Surrogate-model predictions

ML-estimated HSE06 predicts that Sr on the Hf sublattice as a nearest neighbour of Na substituting for Hf in HfO2 (Pca21) has a E_B (neutral) of 1.28 eV.